Estimated by a model fitted to DFT

Compound & Theory & Remark & Work of separation [J/m²] \\
\hline
grossite CaAl4O7(100)/hexagonal CaIn2P2(0001) junction & estimated r2SCAN+rVV10 & - & 0.9 \\
P21/m TaSe3(001) on P42/mnm MoO2(100) & estimated r2SCAN+rVV10 & - & 0.3 \\
tetragonal Mn2Au(001)/rhombohedral IrF3(10-14) junction & estimated r2SCAN+rVV10 & this method failed a lab check: work of separation & 3.8 \\
cubic V3Si(110)/cubic ScPtSb(110) junction & estimated r2SCAN+rVV10 & this method failed a lab check: work of separation & 3.2 \\
I4/mmm NbGa3(101) on P63/mmc TiSe(10-10) & estimated r2SCAN+rVV10 & - & 1.6 \\
tetragonal TiAl(110)/cubic Li2Te(111) junction & estimated r2SCAN+rVV10 & this method failed a lab check: work of separation & 0.8 \\
CaTiO3(001) covered by W(110) & estimated r2SCAN+rVV10 & this method failed a lab check: a work of adhesion's change between two substrates & 1.9 \\
RuB2(110) covered by Cr(110) & estimated r2SCAN+rVV10 & this method has passed no lab check, and failed one on pairs that react & 4.8 \\
orthorhombic Y4C5(010)/rhombohedral BaGeF6(11-20) junction & estimated r2SCAN+rVV10 & this method failed a lab check: work of separation & 0.9 \\
cubic LaPd3(100)/L-Mg2NF(001) junction & estimated r2SCAN+rVV10 & this method failed a lab check: work of separation & 1.9 \\
C15 YRh2(111)/rhombohedral Al2O3(0001) junction & estimated r2SCAN+rVV10 & this method failed a lab check: work of separation & 2.4 \\
bcc Nb(100)/fcc Au(100) junction & estimated r2SCAN+rVV10 & - & 4 \\
P4/mmm BaNb4O6(001) on P21/c As2Se3(010) & estimated r2SCAN+rVV10 & this method failed a lab check: work of separation & 0.7 \\
cubic MgPd(110)/anti-ThCr2Si2-type Gd2BiO2(103) junction & estimated r2SCAN+rVV10 & - & 1.4 \\
Pnma SrRuO3(010) on Pm-3m LaAlO3(110) & estimated r2SCAN+rVV10 & this method failed a lab check: work of separation & 1.4 \\
hexagonal Be(10-11)/orthorhombic Ca2Ge(001) junction & estimated r2SCAN+rVV10 & this method failed a lab check: work of separation & 1.6 \\
A15 Nb3Au(100)/orthorhombic Pd7Se4(100) junction & estimated r2SCAN+rVV10 & - & 4.1 \\
tetragonal CuMnAs(100)/tetragonal Ba2ZnN2(101) junction & estimated r2SCAN+rVV10 & this method failed a lab check: work of separation & 0.7 \\
BeO(11−20) covered by Pb(001) & estimated r2SCAN+rVV10 & this method failed a lab check: a work of adhesion's change between two substrates & 0.4 \\
tetragonal Ir3Si(110)/orthorhombic Bi2TeO6(010) junction & estimated r2SCAN+rVV10 & this method failed a lab check: work of separation & 2.8 \\
cubic PtSn2(111)/fluorite-type PrH2(111) junction & estimated r2SCAN+rVV10 & - & 1.3 \\
cubic Nb3Sn(111)/hexagonal Ho(0001) junction & estimated r2SCAN+rVV10 & - & 3.2 \\
Al3Sc(111) on TaB(101) (CrB structure) & estimated r2SCAN+rVV10 & this method has passed no lab check, and failed one on pairs that react & 3.4 \\
fcc Pt(111)/tetragonal FePd(001) junction & estimated r2SCAN+rVV10 & - & 5.1 \\
Pm-3m ThRh3(100) on P6/mmm NbAu2(10-10) & estimated r2SCAN+rVV10 & - & 5.6 \\
Fd-3m LaRh2(100) on Pm-3n Nb3Au(111) & estimated r2SCAN+rVV10 & - & 4 \\
hexagonal TaB2(10-12)/cubic RbHgF3(100) junction & estimated r2SCAN+rVV10 & this method failed a lab check: work of separation & 3.3 \\
tetragonal TiGa3(001)/perovskite GdScO3(100) junction & estimated r2SCAN+rVV10 & this method failed a lab check: work of separation & 1.6 \\
Im-3m V(100) on Pnma SrHfO3(010) & estimated r2SCAN+rVV10 & this method failed a lab check: work of separation & 2.6 \\
TiO2(101) [I41/amd]/cubic Xe(110) junction & estimated r2SCAN+rVV10 & - & 0.1 \\
tetragonal Pt3Ge(112)/hexagonal TiB2(0001) junction & estimated r2SCAN+rVV10 & - & 5.7 \\
Cmcm BaZnOS(010) on F-43m AlP(100) & estimated r2SCAN+rVV10 & - & 0.7 \\